Estimates for ideal, clean interfaces

With ML-r²SCAN+rVV10, we obtain for Fm-3m Al(110) on Fm-3m Ba2MgWO6(110) (remark: this method failed a lab check: work of separation) a work of separation of 1.64 J/m². With ML-r²SCAN+rVV10, we obtain for a film of fcc Cu (110) on hexagonal AgCoO2 (0001) (remark: this method failed a lab check: work of separation) a work of separation of 2.72 J/m².